This document contains no calculations or measurements, only machine-learned estimates of what each named method would give. Some random noise has been added.

Note on the 1NN complex of Zn at a site normally held by Sn with substitutional C on the O site in rutile SnO2: defect-pair binding energy (all species neutral, positive for attraction) with surrogate HSE06 is 1.6 eV.
Within the surrogate HSE06 approximation, the binding energy (drop in energy from two distant neutral defects to one neutral pair) for bulk 2H-WS2 containing Zr substituting for W and one C atom in an interstitial position as nearest neighbours takes the value 0.62 eV.
Our surrogate HSE06 estimate of the neutral binding energy (referenced to the two isolated neutral defects, positive if pairing is favoured) for interstitial Co as a nearest neighbour of In substituting for Mo in bulk 2H-MoS2 is about 1.37 eV.
System: InGaAs2 containing C at an interstitial site and Bi on the As sublattice as nearest neighbours; functional: surrogate HSE06; pairing energy (isolated neutral defects minus neutral pair, positive if bound): about -0.1 eV.
Within the surrogate HSE06 approximation, the binding energy (energy released when two neutral defects form a neutral pair) for a single Be atom replacing Y and the Ta_i defect on neighbouring sites in bixbyite Y2O3 takes the value about 6.8 eV.
In surrogate HSE06, the neutral-pair binding energy (positive when the pair is more stable than its separate neutral parts) associated with the Pt_i defect and one Nb atom in an interstitial position on neighbouring sites in ZnO is 2.61 eV.
Surrogate HSE06 | an interstitial Mo atom and a single vanadium atom replacing Ga side by side in GaP | pairing energy (isolated neutral defects minus neutral pair, positive if bound) | about 2.1 eV
What does surrogate HSE06 give for the neutral-pair binding energy of S substituting for O immediately neighbouring an extra Hf atom between lattice sites in α-quartz SiO2? about 0.2 eV.
Entry for N at a site normally held by C next to Bi at a site normally held by C in SiC (P63mc) (remark: all defects neutral): surrogate HSE06 pair binding energy = 1.4 eV.
